- Zn2P2S6 [#148], (10-11) facet: ML-r²SCAN+rVV10 predicted surface electronic gap 2.5 eV
- Ca2Zn [#62]: ML-r²SCAN+rVV10 Debye temperature from the mean lattice vibrational frequency 234 K
- CaNiCoAs2 [#119]: ML-DFT-r2SCAN C33 106 GPa
- SrAu2Ge2 [#139]: ML-DFT-r2SCAN visible light transmittance of a 10 nm film 31 %